Estimates from a network trained on simulations for possibly hypothetical materials (not simulated directly)

Calculations on a neutral O vacancy in Cu6Mn9O20 (Cm) (O-rich) with ML-DFT (r2SCAN) yield a formation energy E_f of 2.8 eV.

With ML-DFT (r2SCAN), we obtain for monoclinic Nd2CoNiC4 (#8) a heat of formation of -0.3 eV/atom.

With ML-DFT (r2SCAN), we obtain for a dilute Zr solute in Mn (I-43m) a heat of solution ΔH_sol from the pure element of -0.2 eV.

Calculations on Sb on Rb's site in Rb3SbO3 (I-43m) with ML-hybrid DFT (HSE06) (remark: further charges may be stable) yield an E(+/0) - E_VBM of 1.8 eV.